ML estimates for materials that may not exist.

HfGeO$_{4}$ (001) (I4$_{1}$/a)/ZnGa$_{2}$Te$_{4}$ (001) (I$\bar{4}$) heterostructure, coincidence cell 2 by ML-r2SCAN+rVV10 with HSE06 band edges => VBO (film − the substrate) -4.0 eV
In0.4375Al0.5625As/GaAs0.5Sb0.5 on InP(110) by ML-HSE06 + spin-orbit coupling (remark: this method failed a lab check) => CBO (second layer − the first layer) -0.1 eV